crystal; space group; case; functional; result
rhombohedral LaAlO3(10-11)/trigonal SnS2(0001) stack; -; -; ML-r2SCAN+rVV10; shortest film–substrate distance 2.8 Å
orthorhombic Ca2Li; #62; -; ML-r2SCAN; fraction of incident sunlight absorbed by an opaque specimen 20 %
cubic Li(110)/monoclinic Ta6S(10-1) stack; -; -; ML-r2SCAN+rVV10; work function of the film minus that of the substrate -0.6 eV
rhombohedral AgBaVO4(02-27) surface; #166; from the bulk band edges; ML-r2SCAN; E_vac − E_CBM 2.7 eV
tetragonal Ti3In3P2Pb; #82; -; ML-r2SCAN; interband contribution to ε_2 at 1.25 eV 31
rhombohedral Y2CoZr16; #160; -; ML-r2SCAN; transverse sound velocity 2.4 km s⁻¹
tetragonal LaMg2PtRh2; #123; -; ML-r2SCAN; Young's modulus E 102 GPa
Cr2Fe2CuPd7; P422; -; ML-r2SCAN; interband contribution to ε_2 at 1.25 eV 42
trigonal NaNiIO6; #149; -; ML-r2SCAN; c_V(298 K) 0.52 J/g·K
orthorhombic La2Ti3Ga4CoGe2; #47; -; ML-r2SCAN; reflectivity at the dip wavelength 47 %
cubic Ba2PtHfO6; #225; -; ML-r2SCAN; α_h 3
La2AuAlSe5; Cmc21; -; ML-DD-r2SCANH with spin-orbit coupling; E_g^dir − E_g (DD-r2SCANH) 0.07 eV
orthorhombic ordered GaP0.75As0.25; #31; -; ML-r2SCAN+rVV10; magnetic moment per atom 0.00 μ_B/atom
monoclinic La2Ga2Al; #12; -; ML-r2SCAN; electronic DOS g(E_F) 0.54 per eV per atom
tetragonal Bi2OS2(001)/trigonal MgCl2(0001) stack; -; -; ML-r2SCAN+rVV10; interfacial dipole energy 0.2 eV
CrAsF6; R-3; -; ML-r2SCAN+U; κ_ph,min 0.9 W m⁻¹ K⁻¹